# ML estimates for materials that may not exist

Q: What does ML-r²SCAN+rVV10 give for Cs3NaAg2Sb2 (Pm)?
A: The distance to the next valence band is 0.212 eV.

Q: What does ML-r²SCAN+rVV10 give for C12H16BrYO3 (P-1)?
A: The distance to the next valence band is 0.031 eV.

Task: estimate the ML-r2SCAN result for monoclinic UMgBa₂O₆ (No. 14).
Answer: distance to the next valence band 0.000 eV

Q: What does ML-r²SCAN+rVV10 give for monoclinic InKCs₂Br₄ (No. 10)?
A: The distance to the next valence band is 1.454 eV.

Q: What does ML-r²SCAN+rVV10 give for monoclinic Mg₂Se₅ (No. 9)?
A: The distance to the next valence band is 0.141 eV.

Task: estimate the ML-r²SCAN+U result for monoclinic IrP₂O₇ (No. 4).
Answer: distance to the next valence band 0.014 eV

Q: What does ML-r2SCAN give for SiC14Se (P-43m)?
A: The distance to the next valence band is 0.001 eV.

Task: estimate the ML-r2SCAN result for trigonal BiB₂O₄F (No. 145).
Answer: distance to the next valence band 0.002 eV